Estimates, from a fitted model

Columns: ML-estimated Young's modulus [GPa]; ML-estimated isotropic shear modulus [GPa]; ML-estimated melting point [kelvin]
Gd0.087NbN0.783 346 140 2459
Na3CuCdGa 33.3 13 597
Hf0.1Ti0.9 120 46 1785
Hf4TlH2N4 192 77 1915
Zr1.72Ti0.28O4 231 90 2296
NbTiClO 133 52 1644
Ti0.1Nb0.9O (Fm-3m) 300 120 2082
Ti0.7Se0.3N0.935 (Fm-3m, cubic) 215 80 1837